# Surrogate-model predictions for known or invented materials (not first-principles results)

According to ML-r²SCAN+U, KZn2Ag3Hg2F12 (space group P-1) has an effective mass of electrons of 0.5 mₑ. According to ML-r²SCAN+rVV10, orthorhombic Sn2Ag12Ba2GeTe6S8 (space group I222) has an effective mass of electrons of 0.24 mₑ. At the ML-r²SCAN+U level, triclinic Pr5BOs3O16 (space group P-1) shows an effective mass of electrons of 6 mₑ. At the ML-r2SCAN meta-GGA level, monoclinic FeTlF4 (space group C2/c) shows an effective mass of electrons of 15 mₑ. According to ML-r²SCAN+U, monoclinic Ni2YV3P6O24 (space group C2) has an effective mass of electrons of 28 mₑ. According to ML-r2SCAN meta-GGA, orthorhombic Nb3CuPb2O10 (space group Cmmm) has an effective mass of electrons of 0.8 mₑ. According to ML-r2SCAN meta-GGA, monoclinic Sm4N2Se3 (space group C2/m) has an effective mass of electrons of 0.9 mₑ. At the ML-r²SCAN+U level, monoclinic TiVBa2O6 (space group C2/m) shows an effective mass of electrons of 1.4 mₑ. At the ML-r2SCAN meta-GGA level, monoclinic Mg3CaSe2I2O14 (space group C2/c) shows an effective mass of electrons of 1.6 mₑ. At the ML-r²SCAN+rVV10 level, AuSBr5 (space group P21/c) shows an effective mass of electrons of 1.8 mₑ. According to ML-r2SCAN meta-GGA, orthorhombic BeKCl2F (space group Pnma) has an effective mass of electrons of 0.5 mₑ. At the ML-r²SCAN+rVV10 level, TlInCl4 (space group I41/amd) shows an effective mass of electrons of 1.0 mₑ. According to ML-r²SCAN+rVV10, trigonal Sb4GeTe7 (space group P-3m1) has an effective mass of electrons of 0.19 mₑ. According to ML-r²SCAN+rVV10, triclinic Si16H10BrNO2 (space group P-1) has an effective mass of electrons of 1.3 mₑ. According to ML-r²SCAN+U, monoclinic NiBa5O6 (space group C2/m) has an effective mass of electrons of 2.5 mₑ. At the ML-r²SCAN+rVV10 level, monoclinic Sb4GeS7 (space group Cm) shows an effective mass of electrons of 0.3 mₑ.